Pd3Cu2Al [Pmmn]
functional: ML-r2SCAN meta-GGA
colour CIELAB (L*): 82.1

Y2VLu8 [P1]
functional: ML-r2SCAN meta-GGA
colour CIELAB (L*): 77.1

La3ZrCuSiGe4Pt [I4mm]
functional: ML-r2SCAN meta-GGA
colour CIELAB (L*): 76.2

La2Cu4Ge3Ga [P-4m2]
functional: ML-r2SCAN meta-GGA
colour CIELAB (L*): 75.8

CePtAl [P-62m]
functional: ML-r2SCAN meta-GGA
colour CIELAB (L*): 77.3

Ti5Nb4FeRu4 [C2/m]
functional: ML-r2SCAN meta-GGA
colour CIELAB (L*): 81.3

NiAlAu2 [Cmmm]
functional: ML-r2SCAN meta-GGA
colour CIELAB (L*): 80.4

YCuAs [I4/m]
functional: ML-r2SCAN meta-GGA
colour CIELAB (L*): 71.2

Ca4Sc3Sn6BPdRh8 [I4mm]
functional: ML-r2SCAN meta-GGA
colour CIELAB (L*): 74.5

La2Co3In [P6_3/mmc]
functional: ML-r2SCAN meta-GGA
colour CIELAB (L*): 80.3

La3HS2 [P4_222]
functional: ML-r2SCAN meta-GGA
colour CIELAB (L*): 57.9

La4SbTe3 [C222]
functional: ML-r²SCAN+rVV10
colour CIELAB (L*): 54.8

Ba3Pt2Bi3 [Cmcm]
functional: ML-r2SCAN meta-GGA
colour CIELAB (L*): 70.3

ordered Y7Hg2Te0.5Se1.5 [R-3]
functional: ML-r²SCAN+rVV10
colour CIELAB (L*): 73.8

Al7Zn7Cu3Mo3 [P6_3/mmc]
functional: ML-r2SCAN meta-GGA
colour CIELAB (L*): 77.9

NiIrFeSn [F-43m]
functional: ML-r2SCAN meta-GGA
colour CIELAB (L*): 75.8

HoBiV14 [Pmn2_1]
functional: ML-r2SCAN meta-GGA
colour CIELAB (L*): 79.3

SmRh2Pd2 [P4/mbm]
functional: ML-r2SCAN meta-GGA
colour CIELAB (L*): 81.3

ordered YNi2Ga0.5Al0.5 [P-3m1]
functional: ML-r2SCAN meta-GGA
colour CIELAB (L*): 78.5

BaEuPtTe3 [Cmcm]
functional: ML-r²SCAN+rVV10
colour CIELAB (L*): 60.0

YCo4B6Au8 [Cmcm]
functional: ML-r2SCAN meta-GGA
colour CIELAB (L*): 78.1

UGe22PtPb [R3m]
functional: ML-r2SCAN meta-GGA
colour CIELAB (L*): 76.2

SmRh2Si [Cmcm]
functional: ML-r2SCAN meta-GGA
colour CIELAB (L*): 78.1

LaAlGa2Pt3Rh2 [P-3m1]
functional: ML-r2SCAN meta-GGA
colour CIELAB (L*): 79.3

HfCoRuGa [F-43m]
functional: ML-r2SCAN meta-GGA
colour CIELAB (L*): 74.5

CuInTi [C2/m]
functional: ML-r2SCAN meta-GGA
colour CIELAB (L*): 77.0

Y2Cu7In3 [P2/m]
functional: ML-r2SCAN meta-GGA
colour CIELAB (L*): 75.8

HfPt6Al [P4/mmm]
functional: ML-r2SCAN meta-GGA
colour CIELAB (L*): 80.5

SrCo2C2 [I4/mmm]
functional: ML-r2SCAN meta-GGA
colour CIELAB (L*): 72.3

HfPtRu2 [P4/mmm]
functional: ML-r2SCAN meta-GGA
colour CIELAB (L*): 79.4

CeB2N2 [P4/mbm]
functional: ML-r2SCAN meta-GGA
colour CIELAB (L*): 61.4

Y8Bi4SbTe2W [Immm]
functional: ML-r²SCAN+rVV10
colour CIELAB (L*): 67.8